At the ML-r²SCAN+rVV10 with HSE06 band edges level, a vacancy on the Sn sublattice in orthorhombic Mg₂Ga₂SnAs₄ [Pmn2₁, No. 31] (in the growth limit that most favours this defect) (remark: further charges may be stable) shows a ΔHf (EF = E_VBM + Eg/2) of 1.4 eV.
At the ML-DFT-r2SCAN level, tetragonal MoAg₂Zn₅ [I4/mmm, No. 139] shows an intraband plasma frequency of 4.4 eV.
According to ML-DFT-r2SCAN, a (0 1 0) slab of orthorhombic HfGaAl [Imma, No. 74] has a workfunction of 4.3 eV.
According to ML-DFT-r2SCAN, orthorhombic Al₄NiIn [Cmm2, No. 35] has an intraband plasma frequency of 5.6 eV.